Task: estimate the ML-r²SCAN+rVV10 result for amorphous Hf$_{23.6}$P$_{6.6}$Mg$_3$O$_{66.8}$ (remark: a learned potential made the glass).
Answer: Young's modulus 118 GPa